Estimates, from a fitted model

For each compound: ML-estimated Debye temperature [K]; ML-estimated volume per atom [Å³]; ML-estimated total thermal conductivity [W/(m K)]; ML-estimated enthalpy of formation from the elements [eV/atom]; ML-estimated bulk modulus [GPa]
LaBCo is 280 17.3 12.2 -0.36 76
NaAg2Sb is 159 22 8.6 -0.20 44.0
BaPd3O4 is 352 13.6 5.3 -1.26 149
B3Nd (space group I4/mmm) is 598 12.1 34.6 -0.55 148
CsMg2Ru2 is 164 27 8.7 0.09 28.9
SrV2S2 (space group I41/amd) is 336 18.7 4.03 -1.32 72
ordered Sb2S1.25Se1.75 is 187 26 1.02 -0.27 28.8
CrP0.3As0.7Se3 is 219 22 2.00 -0.43 34.1
Y0.05La0.95Cu0.4Te2 is 213 30 0.88 -1.38 53
MnAsW is 300 14.6 6.2 -0.13 142
MoP3 is 570 15.2 14.9 -0.45 159
YGeS is 351 21 16.9 -1.56 86
PrIn3Pd is 211 23 21.3 -0.70 75
Be2PbO4 is 477 10.1 7.4 -2.15 164
Ho3Pt2 is 173 23 7.2 -1.08 95
Ge0.8Sn0.2S is 253 22 0.96 -0.39 36.1
YBrO is 261 20 3.88 -3.31 42.9
Ta3AuH3 (space group Pm-3n) is 310 11.1 28.4 -0.14 199
Hf2Ru3Si4 is 406 14.6 12.4 -0.88 209
CsBr0.95Cl0.05 is 146 40 0.77 -2.12 15.9
K2Cr3S3 (space group P-6m2) is 287 21 3.13 -0.95 41.6
MgSnP2 is 346 25 7.8 -0.42 63
V0.65Ta0.35 is 292 15.3 13.9 -0.11 194
AsPbS2 (space group P63/mmc) is 184 25 0.92 -0.34 30.5
CsAg3Te2 is 130 30 0.236 -0.47 28.0
Cu4Ru3 is 401 12.7 34.6 0.13 198
CuYb2 (space group I4/mcm) is 150 28 16.0 -0.17 31.8
TlSnTb is 187 26 13.5 -0.55 58
Br0.1Re3.9Rh is 385 14.6 37.9 -0.13 327
Zr0.268Ti0.798Al0.5604Sn0.3736 is 407 18.2 8.8 -0.53 111
BaB2 (space group Pnma) is 349 18.8 12.1 -0.17 59
PtPb0.85In0.15 is 180 21 14.1 -0.33 114